# Values estimated by a neural network for possibly hypothetical materials (not calculations)

At the ML-r2SCAN+rVV10 level, Ca5 O3 S1 Se1 (Pmn2_1, No. 31) shows an elastic anisotropy (universal index) of 0.260.

According to ML-DFT-r2SCAN, Ba1 F4 Ru1 Se1 (Pbcm, No. 57) has an elastic anisotropy (universal index) of 1.00.

According to ML-DFT-r2SCAN, Co1 Ni2 Se4 (Imma, No. 74) has an elastic anisotropy (universal index) of 0.092.

At the ML-DFT-r2SCAN level, Mo5 Ti1 V4 (P4/mmm, No. 123) shows an elastic anisotropy (universal index) of 3.1.

According to ML-DFT-r2SCAN, Au3 Ni8 (C2/m, No. 12) has an elastic anisotropy (universal index) of 1.00.

At the ML-DFT-r2SCAN level, As8 Hg5 Mg5 Sb12 Si10 (P2_1/c, No. 14) shows an elastic anisotropy (universal index) of 0.55.

At the ML-DFT-r2SCAN level, Au3 In16 Nb12 Pt1 (Pmmm, No. 47) shows an elastic anisotropy (universal index) of 0.52.

At the ML-DFT-r2SCAN level, Cl2 F3 Ge5 La5 Sn5 (P4/nmm, No. 129) shows an elastic anisotropy (universal index) of 0.51.